Estimates for ideal, clean interfaces

We ran estimated r2SCAN+rVV10 on Fm-3m K2Pt(111) on P63/m LaBr3(10-10) and found that its separation work is 0.35 J m-2.

When Ni (001) on Ti$_2$N (110) is calculated with estimated r2SCAN+rVV10 (remark: this method has passed no lab check, and failed one on pairs that react), the ideal work of separation (W$_{sep}$) is 4.22 J m-2.

When a wurtz-stannite Cu$_2$ZnSiS$_4$ (010)/trigonal Pr$_2$O$_2$Se (0001) stack is calculated with estimated r2SCAN+rVV10, the separation work is 0.58 J m-2.

We ran estimated r2SCAN+rVV10 on a cubic V$_3$Si (100)/cubic Mg$_2$Ge (110) stack (remark: this method failed a lab check: work of separation) and found that its separation work is 2.22 J m-2.

When a monoclinic NdSe$_2$ (100)/rock-salt MgO (100) stack is calculated with estimated r2SCAN+rVV10, the separation work is 0.48 J m-2.

When a bcc W (100)/cubic BaZrO$_3$ (100) stack is calculated with estimated r2SCAN+rVV10 (remark: this method failed a lab check: work of separation), the separation work is 2.38 J m-2.

We ran estimated r2SCAN+rVV10 on Pm-3m NbRh3(100) on P2/c ScNbO4(110) (remark: this method failed a lab check: work of separation) and found that its separation work is 1.94 J m-2.

We ran estimated r2SCAN+rVV10 on a hexagonal KSnAs (10-10)/cubic KZnF$_3$ (100) stack and found that its separation work is 0.69 J m-2.

We ran estimated r2SCAN+rVV10 on AgMg (110) on anatase-type TiO$_2$ (001) (remark: this method failed a lab check: a work of adhesion's change between two substrates) and found that its ideal work of separation (W$_{sep}$) is 1.34 J m-2.

When a fcc Th (111)/tetragonal V$_8$N (100) stack is calculated with estimated r2SCAN+rVV10, the separation work is 3.47 J m-2.

When a cubic BP (110)/cubic Y$_2$Ti$_2$O$_7$ (110) stack is calculated with estimated r2SCAN+rVV10, the separation work is 0.79 J m-2.

We ran estimated r2SCAN+rVV10 on a CrB-type TaB (001)/cubic LuRh$_2$ (111) stack and found that its separation work is 5.17 J m-2.

When a cubic ScPt$_3$ (111)/rhombohedral AgScO$_2$ (0001) stack is calculated with estimated r2SCAN+rVV10 (remark: this method failed a lab check: work of separation), the separation work is 2.72 J m-2.

When Rh (001) on YSi (010) is calculated with estimated r2SCAN+rVV10 (remark: this method has passed no lab check, and failed one on pairs that react), the ideal work of separation (W$_{sep}$) is 3.67 J m-2.

We ran estimated r2SCAN+rVV10 on Pm-3m LiTl(110) on Cmmm CdUO4(010) (remark: this method failed a lab check: work of separation) and found that its separation work is 1.32 J m-2.

We ran estimated r2SCAN+rVV10 on a hexagonal LaCu$_2$ (0001)/cubic SrCl$_2$ (111) stack (remark: this method failed a lab check: work of separation) and found that its separation work is 0.36 J m-2.